Learned estimates of DFT results (not calculations):

[ML-r2SCAN with hybrid band edges] amorphous Hf₀.₆Sc₀.₄O₁.₁N₀.₄₇/4H-SiC heterojunction (remark: a learned potential made the glass; this method failed a lab check): conduction band offset (CBO, the insulator minus the semiconductor) = 0.12 eV
[ML-HSE06 with spin–orbit coupling] GaAs/AlAs₀.₃₇₅Sb₀.₆₂₅ interface grown on AlSb(001) (remark: this method failed a lab check): conduction band offset ΔEc (positive if lower in the first layer) = 0.99 eV
[ML-DFT (r2SCAN)] Ta₃WZr₂ in R3̄m, #166: elastic shear modulus = 48.2 GPa
[ML-r2SCAN+rVV10] Ag₂I₆KY in Pmn2₁, #31: predicted band gap Eg = 2.82 eV
[ML-DFT (r2SCAN)] Os5Si3 in Imma, neutral Si vacancy, Si-rich: defect formation enthalpy ΔHf = 2.55 eV
[an ML model of a dielectric-dependent hybrid with spin–orbit coupling] β-Al0.75In0.5Ga0.75O3/β-AlIn0.5Ga0.5O3 on β-Al0.25In0.25Ga1.5O3(010) (remark: this method failed a lab check): conduction band offset ΔEc (positive if lower in the first layer) = 0.08 eV
[ML-r2SCAN+rVV10] NaLiYCl5 in C2/c: elastic shear modulus = 7.9 GPa
[ML-r2SCAN+rVV10] Cl₁₂La₃Ni₃Pu₉Zn (100) surface in I4₁32, #214: vacuum work function = 3.06 eV
[ML-DFT (r2SCAN)] F₂Ni in Pbcn, #60, temp. 300 K: lattice contribution to thermal conductivity in the isotopically pure limit = 14.1 W m⁻¹ K⁻¹
[ML-r2SCAN+rVV10 with HSE06 band edges] TiS₂ contact to 1L-MoSSe (S side down) (remark: this method failed a lab check): electron Schottky barrier = 1.40 eV
[ML-DFT (r2SCAN)] As₅Be₅Ge₅P₃Sb₂ in C2/m, #12 (remark: without LO-TO splitting): highest phonon wavenumber at q = 0 (without LO–TO splitting) = 599 cm⁻¹
[ML-DFT (r2SCAN)] PdGe on CdZnTe2(001): interfacial energy = 0.79 J/m²